Estimated by a model fitted to DFT

Q: What does surrogate r²SCAN+rVV10 give for LaOF (101) (P4/nmm) covered by Hf5Si3 (0001) (P63/mcm) (remark: this method failed a lab check: work of separation)?
A: The work of separation per unit area is 1.67 J/m2.

Task: estimate the surrogate r²SCAN+rVV10 result for GeTe (100) (Fm-3m) covered by BaS3 (001) (P-421m).
Answer: work of separation per unit area 0.27 J/m2

Task: estimate the surrogate r²SCAN+rVV10 result for I4/mcm Co2B(101) on P4/mmm K2PdCl4(111) (remark: this method failed a lab check: work of separation).
Answer: work of separation per unit area 1.22 J/m2

Q: What does surrogate r²SCAN+rVV10 give for TlBiS2 (10-11) (R-3m) covered by VB (010) (Cmcm) (remark: this method failed a lab check: work of separation)?
A: The work of separation per unit area is 2.34 J/m2.

Q: What does surrogate r²SCAN+rVV10 give for TmAu (110) (Pm-3m) covered by CoSi (110) (P213)?
A: The work of separation per unit area is 2.92 J/m2.

Task: estimate the surrogate r²SCAN+rVV10 result for YNiSb (110) (F-43m) covered by HgPo (110) (Fm-3m) (remark: this method failed a lab check: work of separation).
Answer: work of separation per unit area 2.03 J/m2

Task: estimate the surrogate r²SCAN+rVV10 result for InPS4 (100) (I-4) covered by Ta2B (001) (I4/mcm) (remark: this method failed a lab check: work of separation).
Answer: work of separation per unit area 2.58 J/m2

Task: estimate the surrogate r²SCAN+rVV10 result for Y(0001) on YB-ended YB2(11−21) (aluminium diboride structure) (remark: this method has passed no lab check, and failed one on pairs that react).
Answer: interface separation energy 2.79 J/m2